β-Al₀.₇₅In₀.₅Ga₀.₇₅O₃/β-In₀.₂₅Ga₁.₇₅O₃ heterojunction, coherently strained to (001)-oriented β-Ga₂O₃ by an ML model of a dielectric-dependent hybrid+SOC (remark: this method failed a lab check) => ΔE_v (first layer relative to the second layer) 0.09 eV
AsSbTeSe glass (atomic ratio As:Sb:Te:Se = 9:27:50:14) by ML-r2SCAN+rVV10 (remark: a learned potential made the glass) => elastic modulus (E) 20.2 GPa
Si–Al–O–N glass (35.9 at.% Si, 4.4 at.% Al, 22.1 at.% O and 37.6 at.% N) by ML-r2SCAN with HSE06's shift (remark: a learned potential made the glass; this method failed a lab check) => predicted Tauc optical gap 4.99 eV
CaTiMoV₃O₁₂ (R3c) by ML-r2SCAN+U => shear modulus G 46.1 GPa
PtScF6 (P-1) by ML-r2SCAN => conduction-band effective mass 4.9 m0
MgCrF5 (P212121) by ML-r2SCAN+U => predicted band-gap energy 3.59 eV
Mo₂Ti (Fmmm), (010) surface by ML-r2SCAN => r2SCAN-calculated hydrogen adsorption energy ΔE_H -1.06 eV
SrZnC₂O₆ (P1̄) by ML-r2SCAN => hole effective mass 3.5 m0
a-Si₀.₇Ca₀.₃O₁.₇/InAs by ML-r2SCAN with hybrid band edges (remark: a learned potential made the glass; this method failed a lab check) => conduction-edge offset (barrier for electrons) 4.49 eV
Al₂NiBe₂GeO₈ (P2₁/c) by ML-r2SCAN+U => E_f -2.70 eV per atom
NaTaO₃/KTaO₃ heterojunction, coherently strained to (001)-oriented AgTaO₃ by an ML model of a dielectric-dependent hybrid+SOC (remark: this method failed a lab check) => ΔE_c (second layer relative to the first layer) -0.47 eV
molybdenum (Im3̄m), dilute Rh solute by ML-r2SCAN => solution enthalpy referenced to the pure solute element 0.60 eV
Mg–La–Nb–O glass (22.1 at.% Mg, 12.9 at.% La, 6.7 at.% Nb and 58.2 at.% O) by ML-r2SCAN+rVV10 (remark: a learned potential made the glass) => gravimetric density 4.79 g/cc
BaTe(100) on top of SrZnF₄(001) by ML-r2SCAN+rVV10 with HSE06 band edges => ΔE_v (film relative to the substrate) 5.20 eV
In₃NiLa (Pnma) by ML-r2SCAN => shear modulus G 36.8 GPa
Tb6OsO12 (R-3), Cu on Tb's site by an ML model of the study of a defect (r2SCAN, against HSE06's band edges) (remark: further charges may be stable) => defect formation energy at mid-gap under the most favorable growth conditions 1.65 eV